Machine-learning estimates, not calculations

CsCl-type TbMg(110)/cubic BAs(110) stack
functional: surrogate r2SCAN+rVV10
remark: this method failed a lab check: work of separation
work of separation W_sep: 2.34 J/m^2

tetragonal NbAs(101)/hexagonal NiAs(10-11) stack
functional: surrogate r2SCAN+rVV10
work of separation W_sep: 3.01 J/m^2

Ti-terminated CaTiO3(010) (orthorhombic perovskite type) covered by Re(0001)
functional: surrogate r2SCAN+rVV10
remark: this method failed a lab check: a work of adhesion's change between two substrates
work of separation W_sep: 1.68 J/m^2

Sr-terminated SrVO3(001) (cubic perovskite type) covered by Hf(0001)
functional: surrogate r2SCAN+rVV10
remark: this method has passed no lab check, and failed one on pairs that react
work of separation W_sep: 1.83 J/m^2

W5Si3(101) (W5Si3 type) covered by Tl(0001)
functional: surrogate r2SCAN+rVV10
remark: this method has passed no lab check, and failed one on pairs that react
work of separation W_sep: 1.7 J/m^2

Pm-3m LaSn3(111) on P-3m1 ZrTe2(0001)
functional: surrogate r2SCAN+rVV10
work of separation W_sep: 0.65 J/m^2

tetragonal NbPd3(001)/tetragonal BaWO4(001) stack
functional: surrogate r2SCAN+rVV10
remark: this method failed a lab check: work of separation
work of separation W_sep: 1.91 J/m^2

orthorhombic Rb2PtS2(013)/monoclinic TaON(11-1) stack
functional: surrogate r2SCAN+rVV10
work of separation W_sep: 1.06 J/m^2

P-4m2 Si3Ge(210) [diamond structure (310)] on Pna21 BiInO3(100)
functional: surrogate r2SCAN+rVV10
work of separation W_sep: 1.91 J/m^2

antifluorite Rh2P(110)/monoclinic MoO2(100) stack
functional: surrogate r2SCAN+rVV10
work of separation W_sep: 1.5 J/m^2

B32 LiGa(111)/hexagonal CdS(0001)A stack
functional: surrogate r2SCAN+rVV10
remark: this method failed a lab check: work of separation
work of separation W_sep: 1.5 J/m^2

CoAl(110) on PtCoO2(01−12) (delafossite structure)
functional: surrogate r2SCAN+rVV10
remark: this method has passed no lab check, and failed one on pairs that react
work of separation W_sep: 2.89 J/m^2

rhombohedral Bi2Te2S(0001)/tetragonal SnO2(101) stack
functional: surrogate r2SCAN+rVV10
work of separation W_sep: 0.38 J/m^2

cubic CoCr2O4(110)/α-Ge3N4(10-10) stack
functional: surrogate r2SCAN+rVV10
work of separation W_sep: 2.26 J/m^2

P4132 Mo3Al2C(100) on P21/c Ag2SiS3(001)
functional: surrogate r2SCAN+rVV10
remark: this method failed a lab check: work of separation
work of separation W_sep: 1.92 J/m^2

P63/mmc NiSb(10-10) on P4/mbm V3B2(110)
functional: surrogate r2SCAN+rVV10
work of separation W_sep: 2.99 J/m^2

orthorhombic YGe3(010)/3C-Ag(111) stack
functional: surrogate r2SCAN+rVV10
work of separation W_sep: 2 J/m^2

tetragonal FePt(100)/cubic HfRu(110) stack
functional: surrogate r2SCAN+rVV10
work of separation W_sep: 4.53 J/m^2

cubic GaN(100)/tetragonal InGaSb2(100) [zincblende (110)] stack
functional: surrogate r2SCAN+rVV10
work of separation W_sep: 2.1 J/m^2

cubic CaO(100)/tetragonal HgCdTe2(001) [zincblende (100)] stack
functional: surrogate r2SCAN+rVV10
work of separation W_sep: 0.44 J/m^2

A15 Nb3Au(110)/hexagonal Ti(0001) stack
functional: surrogate r2SCAN+rVV10
work of separation W_sep: 4.57 J/m^2

MgCu2-type ScNi2(100)/tetragonal TiAlN2(001) [rock salt (100)] stack
functional: surrogate r2SCAN+rVV10
work of separation W_sep: 2.89 J/m^2

zircon GdVO4(100)/trigonal Tm2O2S(0001) stack
functional: surrogate r2SCAN+rVV10
work of separation W_sep: 1.17 J/m^2

orthorhombic SrCaGe(001)/orthorhombic FeP2(001) stack
functional: surrogate r2SCAN+rVV10
work of separation W_sep: 1.91 J/m^2